Approximate values from a learned model for known or invented materials (not calculations):

Q: What does ML-r2SCAN+rVV10 shifted to the HSE06 gap give for HgF (I4/mmm)?
A: The estimated absorption onset energy minus bandgap is 1.002 eV.

Q: What does ML-r2SCAN+rVV10 shifted to the HSE06 gap give for Pb₄I₇Br (P3m1)?
A: The estimated absorption onset energy minus bandgap is 0.279 eV.